- crystalline ScAl/a-HfO₂ gate stack: ML-DFT (r2SCAN) (remark: a learned potential made the glass) unrelaxed interfacial separation energy per unit area 3.5 J m⁻²
- largely disordered Zn₃Zr/a-HfO₂ gate stack, with 7 O/nm² at the interface: ML-DFT (r2SCAN) (remark: a learned potential made the glass) unrelaxed interfacial separation energy per unit area 3.9 J m⁻²
- Ru₃Mo/a-HfO₂ gate stack: ML-DFT (r2SCAN) (remark: a learned potential made the glass) unrelaxed interfacial separation energy per unit area 2.2 J m⁻²
- RuSc on amorphous HfO2: ML-DFT (r2SCAN) (remark: a learned potential made the glass) unrelaxed interfacial separation energy per unit area 3.8 J m⁻²
- crystalline Nb₃MoC₄/a-SiO₂ gate stack: ML-DFT (r2SCAN) (remark: a learned potential made the glass) unrelaxed interfacial separation energy per unit area 0.7 J m⁻²
- crystalline Sn₃Hf/a-HfO₂ gate stack: ML-DFT (r2SCAN) (remark: a learned potential made the glass) unrelaxed interfacial separation energy per unit area 1.5 J m⁻²
- Ru₃Ta/a-SiO₂ gate stack: ML-DFT (r2SCAN) (remark: a learned potential made the glass) unrelaxed interfacial separation energy per unit area 1.2 J m⁻²
- La₃Ti/a-ZrO₂ gate stack, with 4.5 O/nm² at the interface: ML-DFT (r2SCAN) (remark: a learned potential made the glass) unrelaxed interfacial separation energy per unit area 4.1 J m⁻²
- largely disordered La₃Ni/a-ZrO₂ gate stack: ML-DFT (r2SCAN) (remark: a learned potential made the glass) unrelaxed interfacial separation energy per unit area 4.3 J m⁻²
- LuMo/a-ZrO₂ gate stack: ML-DFT (r2SCAN) (remark: a learned potential made the glass) unrelaxed interfacial separation energy per unit area 4.1 J m⁻²
- crystalline Rh/a-ZrO₂ gate stack, with 4.5 O/nm² at the interface: ML-DFT (r2SCAN) (remark: a learned potential made the glass) unrelaxed interfacial separation energy per unit area 1.9 J m⁻²
- crystalline MoNbC2 on amorphous ZrO2 with 2 O/nm² between them: ML-DFT (r2SCAN) (remark: a learned potential made the glass) unrelaxed interfacial separation energy per unit area 3.2 J m⁻²